Learned estimates of DFT results for real and hypothetical materials (not simulated directly):

When GeTe(11-20) [R3m] grown on SrSe(100) [Fm-3m] is calculated with ML-r²SCAN+rVV10 (remark: this method failed a lab check), the work of separation per unit area is 0.41 J/m^2. We ran ML-r²SCAN+rVV10 on VIr3(100) [Pm-3m] grown on CoSn2(100) [I4/mcm] (remark: this method failed a lab check) and found that its work of separation per unit area is 3.50 J/m^2. When KH(100) [Fm-3m] grown on WSi2(001) [I4/mmm] is calculated with ML-r²SCAN+rVV10 (remark: this method failed a lab check), the work of separation per unit area is 0.87 J/m^2. We ran ML-r²SCAN+rVV10 on Co2MnSi(111) [Fm-3m] grown on Si(100) [Fd-3m] (remark: this method failed a lab check) and found that its work of separation per unit area is 4.08 J/m^2. We ran ML-r²SCAN+rVV10 on Im-3m W(110) on I-42d MgSiAs2(110) (remark: this method failed a lab check) and found that its work of separation per unit area is 2.86 J/m^2. We ran ML-r²SCAN+rVV10 on TiNiSn(100) [F-43m] grown on MoTe2(0001) [P63/mmc] (remark: this method failed a lab check) and found that its work of separation per unit area is 1.02 J/m^2. We ran ML-r²SCAN+rVV10 on Pnma PbCl2(100) on Fm-3m TmN(100) (remark: this method failed a lab check) and found that its work of separation per unit area is 0.52 J/m^2. We ran ML-r²SCAN+rVV10 on Ca3Ti2O7(110) [Cmc21] grown on Ge(110) [Fd-3m], lattice match 2 (remark: this method failed a lab check) and found that its work of separation per unit area is 1.10 J/m^2. We ran ML-r²SCAN+rVV10 on Ca3SiO(110) [Pnma] grown on Mo3Ge(111) [Pm-3n] (remark: this method failed a lab check) and found that its work of separation per unit area is 2.56 J/m^2. When AlInN2(110) [Pmc21] [wurtzite (10-10)] grown on MgPSe3(0001) [R-3] is calculated with ML-r²SCAN+rVV10 (remark: this method failed a lab check), the work of separation per unit area is 0.36 J/m^2. We ran ML-r²SCAN+rVV10 on Fm-3m LuN(100) on P212121 BaSiO3(001) (remark: this method failed a lab check) and found that its work of separation per unit area is 0.81 J/m^2. We ran ML-r²SCAN+rVV10 on CaF2(110) [Fm-3m] grown on MoTe2(0001) [P63/mmc], lattice match 2 (remark: this method failed a lab check) and found that its work of separation per unit area is 0.28 J/m^2. When AlInN2(110) [Pmc21] [wurtzite (10-10)] grown on GaAs(111)A [F-43m], lattice match 2 is calculated with ML-r²SCAN+rVV10 (remark: this method failed a lab check), the work of separation per unit area is 1.83 J/m^2. We ran ML-r²SCAN+rVV10 on Im-3m Li(110) on Imm2 SrSi6N8(100) (remark: this method failed a lab check) and found that its work of separation per unit area is 2.29 J/m^2. We ran ML-r²SCAN+rVV10 on AlB2(0001) [P6/mmm] grown on Bi2O2Se(103) [I4/mmm] (remark: this method failed a lab check) and found that its work of separation per unit area is 1.49 J/m^2. We ran ML-r²SCAN+rVV10 on Sc2O2S(0001) [P63/mmc] grown on ZnTe(100) [F-43m] (remark: this method failed a lab check) and found that its work of separation per unit area is 0.46 J/m^2. When Te2O5(001) [P21] grown on ScAl3(110) [Pm-3m] is calculated with ML-r²SCAN+rVV10 (remark: this method failed a lab check), the work of separation per unit area is 3.36 J/m^2. We ran ML-r²SCAN+rVV10 on Fm-3m K2SnCl6(111) on Fm-3m NaCl(100) (remark: this method failed a lab check) and found that its work of separation per unit area is 0.26 J/m^2. When Nb3Sn(100) [Pm-3n] grown on Co(100) [Fm-3m], lattice match 2 is calculated with ML-r²SCAN+rVV10 (remark: this method failed a lab check), the work of separation per unit area is 4.02 J/m^2. When Fm-3m InTe(110) on Fm-3m CaS(100) is calculated with ML-r²SCAN+rVV10 (remark: this method failed a lab check), the work of separation per unit area is 0.37 J/m^2. We ran ML-r²SCAN+rVV10 on BaF2(111) [Fm-3m] grown on MoTe2(0001) [P63/mmc] (remark: this method failed a lab check) and found that its work of separation per unit area is 0.27 J/m^2. When Si(111) [Fd-3m] grown on Si(111) [Fd-3m], lattice match 2 is calculated with ML-r²SCAN+rVV10 (remark: this method failed a lab check), the work of separation per unit area is 3.02 J/m^2. We ran ML-r²SCAN+rVV10 on GaSb(110) [F-43m] grown on SrTiO3(110) [Pm-3m] (remark: this method failed a lab check) and found that its work of separation per unit area is 0.65 J/m^2. We ran ML-r²SCAN+rVV10 on P63/mmc Sr(0001) on Fm-3m NaBr(100) (remark: this method failed a lab check) and found that its work of separation per unit area is 0.25 J/m^2. We ran ML-r²SCAN+rVV10 on ScNbO4(110) [P2/c] grown on ZrO2(110) [Fm-3m] (remark: this method failed a lab check) and found that its work of separation per unit area is 2.72 J/m^2. We ran ML-r²SCAN+rVV10 on Cr5B3(001) [I4/mcm] grown on LaAlO3(01-12) [R-3c] (remark: this method failed a lab check) and found that its work of separation per unit area is 2.17 J/m^2. When BaSiF6(11-20) [R-3m] grown on GeAsSe(001) [Pnna] is calculated with ML-r²SCAN+rVV10 (remark: this method failed a lab check), the work of separation per unit area is 0.25 J/m^2. We ran ML-r²SCAN+rVV10 on Fm-3m ThO2(110) on Im-3m W(110) (remark: this method failed a lab check) and found that its work of separation per unit area is 1.83 J/m^2. When Cmcm NbB(010) on Pm-3m Po(100) is calculated with ML-r²SCAN+rVV10 (remark: this method failed a lab check), the work of separation per unit area is 3.00 J/m^2. We ran ML-r²SCAN+rVV10 on Cu(111) [Fm-3m] grown on Ti5Si4(001) [P41212] (remark: this method failed a lab check) and found that its work of separation per unit area is 3.22 J/m^2. We ran ML-r²SCAN+rVV10 on Fm-3m HoAs(100) on I-42m Cu2ZnGeS4(001) (remark: this method failed a lab check) and found that its work of separation per unit area is 0.96 J/m^2. We ran ML-r²SCAN+rVV10 on Dy2O3(110) [Ia-3] grown on AgGaS2(101) [I-42d] (remark: this method failed a lab check) and found that its work of separation per unit area is 1.19 J/m^2.